Estimated by a model fitted to DFT

Formula; Symmetry; System; Theory; Remark; Result
disilicon dinitride oxide; No. 36; Re substitutional on Si neighboring a Mg substitutional on Si; ML-HSE06 hybrid DFT; shallow levels aren't counted; E(−/2−) - E_VBM 4.55 eV
fluorite-type calcium fluoride; No. 225; Au interstitial migration, q = +1; ML-predicted HSE06 hybrid DFT; -; migration barrier 1.31 eV
GeO2; P42/mnm; S migration by the interstitial mechanism, rutile, charge +2; ML-estimated r2SCAN meta-GGA; -; migration barrier 1.48 eV
4H-silicon carbide; -; Li interstitial defect neighboring an In substitutional on Si; ML-estimated HSE06 hybrid DFT; -; binding energy of the complex (energy released on pairing) for In_Si[−] + Li_i[+] → (In_Si-Li_i)[0] 0.78 eV
ZrO2; P21/c; Cr migration by the interstitial mechanism, monoclinic, charge +6; ML-predicted r2SCAN meta-GGA; -; migration barrier 2.12 eV
CuAu-type As2GaIn; -; Zn substitutional on Ga neighboring a Mg substitutional on In, an ordered alloy; surrogate HSE06 hybrid DFT; shallow levels aren't counted; E(−/2−) - E_VBM 0.21 eV
rutile titanium dioxide; -; Ta substitutional on Ti neighboring a Li substitutional on Ti; ML-HSE06 hybrid DFT; -; binding energy of the complex (energy released on pairing) for Li_Ti[3−] + Ta_Ti[+] → (Li_Ti-Ta_Ti)[2−] 0.2 eV
corundum (aluminum oxide); -; Mn interstitial defect neighboring a Sr substitutional on Al; ML-estimated HSE06 hybrid DFT; -; binding energy of the complex (energy released on pairing) for Sr_Al[−] + Mn_i[−] → (Sr_Al-Mn_i)[2−] 0 eV
wurtzite gallium nitride; No. 186; P substitutional on Ga neighboring a Li substitutional on Ga; ML-HSE06 hybrid DFT; -; binding energy of the complex (energy released on pairing) for n-type limit, EF = Ec 1.76 eV
cubic gallium phosphide; -; Cl interstitial defect neighboring an In substitutional on Ga; ML-HSE06 hybrid DFT; -; binding energy of the complex (energy released on pairing) for In_Ga[0] + Cl_i[0] → (In_Ga-Cl_i)[0] 0.13 eV
diamond-cubic germanium; No. 227; O interstitial migration, q = -2; ML-estimated r2SCAN meta-GGA; -; migration barrier 1.34 eV
baddeleyite-type hafnia; -; Si substitutional on Hf neighboring a Sc substitutional on Hf; ML-predicted HSE06 hybrid DFT; -; binding energy of the complex (energy released on pairing) for Sc_Hf[−] + Si_Hf[0] → (Sc_Hf-Si_Hf)[−] 0.25 eV
Y3Al5O12; Ia-3d; Mo migration by the interstitial mechanism, garnet, charge 0; ML-r2SCAN meta-GGA; -; migration barrier 1.11 eV
c-boron nitride; -; Fe interstitial defect neighboring an In substitutional on B; ML-HSE06 hybrid DFT; shallow levels aren't counted; E(0/−) - E_VBM 5.18 eV
bixbyite indium(III) oxide; No. 206; Mo substitutional on In neighboring an As substitutional on O; ML-predicted HSE06 hybrid DFT; shallow levels aren't counted; E(4+/2+) - E_VBM 0.69 eV
ordered crystalline IGZO; No. 10; P interstitial migration, q = +1; surrogate r2SCAN meta-GGA; -; migration barrier 1.1 eV
beta-Ga2O3; C2/m; N on O's site next to Nb on Ga's site; estimated HSE06 hybrid DFT; -; binding energy of the complex (energy released on pairing) for neutral pair from neutral constituents 1.77 eV
β-silicon nitride; -; N vacancy neighboring the N vacancy; surrogate HSE06 hybrid DFT; -; binding energy of the complex (energy released on pairing) for V_N[0] + V_N[0] → (V_N-V_N)[0] 1.67 eV
ZnSe; F-43m; Zr migration by the interstitial mechanism, zinc-blende, charge +1; estimated r2SCAN meta-GGA; -; migration barrier 1.46 eV
rhombohedral LAO; -; Cu substitutional on La neighboring a Cd substitutional on Al; ML-predicted HSE06 hybrid DFT; -; binding energy of the complex (energy released on pairing) for Cd_Al[+] + Cu_La[0] → (Cd_Al-Cu_La)[+] 0.97 eV
cubic Y2O3; Ia-3; Ba on Y's site next to interstitial Ni; estimated HSE06 hybrid DFT; -; binding energy of the complex (energy released on pairing) for Ba_Y[−] + Ni_i[2+] → (Ba_Y-Ni_i)[+] 0.83 eV
MgO; Fm-3m; Li on Mg's site next to S on O's site; ML-estimated HSE06 hybrid DFT; -; binding energy of the complex (energy released on pairing) for neutral pair from neutral constituents 1.33 eV
2H-tungsten disulfide; -; Y substitutional on W neighboring a Cl substitutional on S; surrogate HSE06 hybrid DFT; -; binding energy of the complex (energy released on pairing) for Cl_S[+] + Y_W[−] → (Cl_S-Y_W)[0] 1.13 eV
silicon-I; -; vanadium interstitial defect neighboring a substitutional Al impurity; ML-HSE06 hybrid DFT; -; binding energy of the complex (energy released on pairing) for n-type limit, EF = Ec 0.55 eV
zircon-type hafnium silicate; -; Na substitutional on Si neighboring a Ga substitutional on Si; ML-estimated HSE06 hybrid DFT; shallow levels aren't counted; E(3−/4−) - E_VBM 3.13 eV
diamond-cubic carbon; No. 227; O interstitial migration, q = 0; ML-predicted r2SCAN meta-GGA; -; migration barrier 4.05 eV
HZO; No. 7; Sr substitutional on Hf neighboring a Ca substitutional on Hf, an ordered alloy; surrogate HSE06 hybrid DFT; shallow levels aren't counted; E(2−/4−) - E_VBM 1.74 eV
zinc-blende gallium arsenide; No. 216; Zn substitutional on Ga neighboring a La substitutional on Ga; ML-estimated HSE06 hybrid DFT; -; binding energy of the complex (energy released on pairing) for neutral pair from neutral constituents 0.16 eV
2H-aluminum nitride; -; W substitutional on Al neighboring a C substitutional on N; estimated HSE06 hybrid DFT; -; binding energy of the complex (energy released on pairing) for C_N[−] + W_Al[+] → (C_N-W_Al)[0] 1.44 eV
zinc-blende aluminum arsenide; No. 216; Ta interstitial migration, q = +3; estimated r2SCAN meta-GGA; -; migration barrier 1.75 eV
cassiterite (tin dioxide); -; Be interstitial defect neighboring a Ta substitutional on Sn; surrogate HSE06 hybrid DFT; -; binding energy of the complex (energy released on pairing) for n-type limit, EF = Ec -0.47 eV
zircon-type ZrSiO4; No. 141; Sb interstitial migration, q = 0; surrogate r2SCAN meta-GGA; -; migration barrier 0.42 eV